Predictions of a model fitted to DFT for known or invented materials.

Task: estimate the ML-DFT (r2SCAN) result for K4Al2Ti5Nb4O25 (space group Cmc21).
Answer: electronic permittivity 4.39

Task: estimate the ML-hybrid DFT (HSE06) result for Rb3BiO3 (space group C2/m).
Answer: electronic permittivity 2.99

Q: What does ML-DFT (r2SCAN) give for spinel CuInSnS4 (space group Imma)?
A: The electronic permittivity by r2SCAN is 8.7.

Q: What does ML-DFT (r2SCAN) give for Rb2PH3SeS8 (space group Pc)?
A: The electronic permittivity is 3.74.

Task: estimate the ML-DFT (r2SCAN) result for Mg2HfO4 (space group Fd-3m).
Answer: electronic permittivity by r2SCAN 3.34

Task: estimate the ML-hybrid DFT (HSE06) result for Rb2LiAlP2 (space group Ibam).
Answer: electronic permittivity 5.36

Q: What does ML-hybrid DFT (HSE06) give for strontium zinc tantalate (space group P-3m1)?
A: The electronic permittivity is 4.02.

Q: What does ML-r2SCAN and r2SCAN+rVV10 give for KCdI3 (space group P6_3/mmc)?
A: The electronic permittivity is 3.94.

Q: What does ML-hybrid DFT (HSE06) give for CsSnIO6 (space group P312)?
A: The electronic permittivity is 2.77.

Task: estimate the ML-DFT (r2SCAN) result for K2NbMo7S16 (space group P1).
Answer: electronic permittivity by r2SCAN 8.9

Q: What does ML-DFT (r2SCAN) give for LiCa2Mg2ScN4 (space group P2_1/m)?
A: The electronic permittivity by r2SCAN is 5.54.

Task: estimate the ML-DFT (r2SCAN) result for LaAl7O12 (space group Cmc21).
Answer: electronic permittivity 3.04

Task: estimate the ML-DFT (r2SCAN) result for Ge2SnSe6 (space group C2/c).
Answer: electronic permittivity by r2SCAN 7.15

Task: estimate the ML-DFT (r2SCAN) result for NaBeBH3C6F7 (space group P-1).
Answer: electronic permittivity by r2SCAN 2.23

Q: What does ML-DFT (r2SCAN) give for Sr3TiNb2PbO12 (space group P-6)?
A: The electronic permittivity by r2SCAN is 4.84.

Q: What does ML-DFT (r2SCAN) give for CsRb5H6 (space group C2/m)?
A: The electronic permittivity by r2SCAN is 2.67.

Task: estimate the ML-HSE06, on the structure from r2SCAN result for cesium dititanate (space group C2/m).
Answer: electronic permittivity in HSE06 3.34

Q: What does ML-hybrid DFT (HSE06) give for cesium tetrachlorogallate (space group Pnma)?
A: The electronic permittivity is 2.50.

Task: estimate the ML-DFT (r2SCAN) result for Lu2Sc2O4(OH)2S (space group R-3m).
Answer: electronic permittivity by r2SCAN 4.50

Task: estimate the ML-HSEsol result for Cs6Te2As18S (space group Imm2).
Answer: electronic permittivity 5.27

Q: What does ML-r2SCANh give for ordered Hg0.2Zn0.8GeAs2 (space group C2)?
A: The electronic permittivity is 13.0.

Task: estimate the ML-hybrid DFT (HSE06) result for CdCaSe2 (space group Cm).
Answer: electronic permittivity 5.00

Task: estimate the ML-hybrid DFT (HSE06) result for Sr2BeSn3Sb5As (space group P21).
Answer: electronic permittivity 13.8

Task: estimate the ML-hybrid DFT (HSE06) result for KTcCl3 (space group C2/m).
Answer: electronic permittivity 3.52

Q: What does ML-DFT (r2SCAN) give for TlZn2H11C15O7 (space group P2_1)?
A: The electronic permittivity by r2SCAN is 2.82.

Task: estimate the ML-hybrid DFT (HSE06) result for Nb2O2(Te2O5)(TeO3)2 (space group Pc).
Answer: electronic permittivity 4.45

Q: What does ML-DFT (r2SCAN) give for CoSrF5 (space group P2_12_12_1)?
A: The electronic permittivity is 2.65.

Q: What does ML-hybrid DFT (HSE06) give for MgBa3Se4 (space group P-43m)?
A: The electronic permittivity is 4.25.

Task: estimate the ML-r2SCAN+rVV10 and HSE06 result for Ag(PbF4)2 (space group C2/m).
Answer: electronic permittivity 3.37

Task: estimate the ML-hybrid DFT (HSE06) result for Ca5Ti2Cl4O7 (space group R-3).
Answer: electronic permittivity 3.38

Q: What does ML-HSE06, on the structure from r2SCAN+U give for Nb7Co8PO32 (space group P4_2/m)?
A: The electronic permittivity is 6.40.

Q: What does ML-r2SCAN and HSE06 give for MnAlO(AsO4) (space group P21/c)?
A: The electronic permittivity is 2.78.